Machine-learning estimates, not calculations

According to estimated r²SCAN+rVV10, cubic HfN(100)/tetragonal PbClF(001) (remark: this method failed a lab check: work of separation) has a work per unit area to separate the interface into two free surfaces of 1.06 J m-2.
At the estimated r²SCAN+rVV10 level, hexagonal C(0001)/tetragonal WB(001) shows a work per unit area to separate the interface into two free surfaces of 0.45 J m-2.
At the estimated r²SCAN+rVV10 level, cubic BAs(110)/PbFCl-type BaHCl(001) shows a work per unit area to separate the interface into two free surfaces of 0.25 J m-2.
At the estimated r²SCAN+rVV10 level, fcc Pt(111)/tetragonal Pd4S(110) shows a work per unit area to separate the interface into two free surfaces of 3.47 J m-2.
At the estimated r²SCAN+rVV10 level, L12 Ni3Si(100)/cubic Th3P4(110) (remark: this method failed a lab check: work of separation) shows a work per unit area to separate the interface into two free surfaces of 3.57 J m-2.
At the estimated r²SCAN+rVV10 level, Pm-3m LaMg(100) on R-3m Ti8C5(01-12) shows a work per unit area to separate the interface into two free surfaces of 1.83 J m-2.
At the estimated r²SCAN+rVV10 level, Fd-3m HfMo2(110) on P63/mmc Ru(0001) shows a work per unit area to separate the interface into two free surfaces of 5.2 J m-2.
According to estimated r²SCAN+rVV10, tetragonal Sn(100)/orthorhombic CrB(111) has a work per unit area to separate the interface into two free surfaces of 1.94 J m-2.
At the estimated r²SCAN+rVV10 level, orthorhombic HfSi(110)/cubic AlP(110) (remark: this method failed a lab check: work of separation) shows a work per unit area to separate the interface into two free surfaces of 1.71 J m-2.
According to estimated r²SCAN+rVV10, orthorhombic BaAg2(011)/CaFe2O4-type SrIn2O4(100) (remark: this method failed a lab check: work of separation) has a work per unit area to separate the interface into two free surfaces of 2.12 J m-2.
According to estimated r²SCAN+rVV10, rhombohedral B13C2(01-12)/hexagonal ZnO(11-20) (remark: this method failed a lab check: work of separation) has a work per unit area to separate the interface into two free surfaces of 3.55 J m-2.
According to estimated r²SCAN+rVV10, Pd(001) on brookite-type TiO2(001) (remark: this method failed a lab check: a work of adhesion's change between two substrates) has a reversible work per unit area to separate the interface into two free surfaces of 1.22 J m-2.
According to estimated r²SCAN+rVV10, I4/mcm Zr2Ni(211) on P-3m1 CaZn2P2(0001) (remark: this method failed a lab check: work of separation) has a work per unit area to separate the interface into two free surfaces of 2.81 J m-2.
According to estimated r²SCAN+rVV10, P63/mcm Hf5Ge3(0001) on F-43m InP(111)B (remark: this method failed a lab check: work of separation) has a work per unit area to separate the interface into two free surfaces of 3.06 J m-2.
At the estimated r²SCAN+rVV10 level, tetragonal SrGa4(112)/rhombohedral KNdS2(10-14) (remark: this method failed a lab check: work of separation) shows a work per unit area to separate the interface into two free surfaces of 0.76 J m-2.
According to estimated r²SCAN+rVV10, Pb(001) on PbO(001) (remark: this method failed a lab check: a work of adhesion's change between two substrates) has a reversible work per unit area to separate the interface into two free surfaces of 0.37 J m-2.
At the estimated r²SCAN+rVV10 level, Mo(110) on Re-terminated ReB2(0001) (remark: this method has passed no lab check, and failed one on pairs that react) shows a reversible work per unit area to separate the interface into two free surfaces of 6.46 J m-2.
According to estimated r²SCAN+rVV10, P6/mmm LaGa2(0001) on Pnma InSbS3(001) (remark: this method failed a lab check: work of separation) has a work per unit area to separate the interface into two free surfaces of 2.42 J m-2.
According to estimated r²SCAN+rVV10, P63/mmc Pt2Si3(0001) on Fm-3m VH2(111) has a work per unit area to separate the interface into two free surfaces of 2.07 J m-2.
According to estimated r²SCAN+rVV10, Fddd TiSi2(001) on R-3c TeO3(0001) (remark: this method failed a lab check: work of separation) has a work per unit area to separate the interface into two free surfaces of 5.64 J m-2.
At the estimated r²SCAN+rVV10 level, Re(0001) on Nb2O5(110) (remark: this method failed a lab check: a work of adhesion's change between two substrates) shows a reversible work per unit area to separate the interface into two free surfaces of 1.71 J m-2.
At the estimated r²SCAN+rVV10 level, hexagonal Zr5Al3C(10-10)/cubic MgS(100) (remark: this method failed a lab check: work of separation) shows a work per unit area to separate the interface into two free surfaces of 0.89 J m-2.
According to estimated r²SCAN+rVV10, β′-NbRu(101)/cubic RbCl(100) (remark: this method failed a lab check: work of separation) has a work per unit area to separate the interface into two free surfaces of 0.68 J m-2.
At the estimated r²SCAN+rVV10 level, P63/mmc Hf3Al3C5(0001) on F-43m AlP(110) (remark: this method failed a lab check: work of separation) shows a work per unit area to separate the interface into two free surfaces of 2.05 J m-2.